Output of a DFT surrogate for materials that may not exist (not simulated directly):

According to ML-r²SCAN+rVV10, InZnGeAs3 (Cm) has an average speed of sound of 2.9 km/s.

According to ML-DFT-r2SCAN, the point defect Vac_Si[0] in Ge3SiS8 (P3_221) (silicon chemical potential at its upper limit) has a change in total magnetic moment of 0.0 μB.

According to ML-r²SCAN+U, the strontium platinum oxide Sr6PtO8 (Fm-3m) (evaluated at temperature T = 300 K) has an isochoric heat capacity per unit volume of 2.1 MJ/(m³ K).

At the ML-r²SCAN+rVV10 level, CrY2Te3Se3 (C2/m) shows a phonon contribution to the Helmholtz free energy (T = 50 K) of 23 meV atom⁻¹.

According to ML-r²SCAN+rVV10 with HSE06 band edges, an I-42d CuGaTe2(110)/Pnnm InS(100) junction has an Ec(CuGaTe2) - Ec(InS) of 1.0 eV.

At the ML-r²SCAN with HSE06's shift level, amorphous B70Zr17C13 oxynitride with 62% N (remark: a learned potential made the glass; this method failed a lab check) shows a n(633 nm) of 2.00.

At the ML-DFT-r2SCAN level, MnSeO4 (manganese(II) selenate) (Pnma) shows an electron m* (∥ c) of 0.5 m_0.

According to ML-r²SCAN+rVV10, C14H16FeTe2O6 (Amm2) has a first-order pressure coefficient of the electronic gap of -42 meV/GPa.

At the ML-r²SCAN+rVV10 level, the rubidium magnesium antimonide RbMgSb (P4/nmm) shows a highest LO phonon frequency at Γ of 265 cm⁻¹.

At the ML-r²SCAN+rVV10 shifted to the HSE06 gap level, AlZrBr7 (Pc) shows an estimated energy difference ΔE (absorption onset minus band gap) of 0.03 eV.

At the ML-DFT-r2SCAN level, TaZn2 (P6422) shows a characteristic Debye temperature Θ of 378 K.

At the ML-DFT-r2SCAN level, the platinum tin oxide PtSn3O5 (Pm) shows a stiffness coefficient c33 of 156 GPa.

At the ML-r²SCAN+rVV10 with HSE06 band edges level, Mg on La's site in BaLaAuTeSe2 (Cmcm) (in the growth that favours it most) (remark: further charges may be stable) shows a formation energy at the VBM for charge state 0 of 1.4 eV.

At the ML-DFT-r2SCAN level, the lutetium scandium tungsten carbide LuSc2WC4 (C2/m) shows a minimum unscreened plasma energy over polarizations of 3.2 eV.

At the ML-r²SCAN+rVV10 shifted to the HSE06 gap level, the lithium holmium yttrium telluride Li2HoYTe4 (P2/m) shows a lowest photon energy with direct absorption coefficient α_dir ≥ 10 μm⁻¹ of 2.9 eV.

According to ML-DFT-r2SCAN, LiCaSn (Pnma) has a stiffness coefficient c12 of 21 GPa.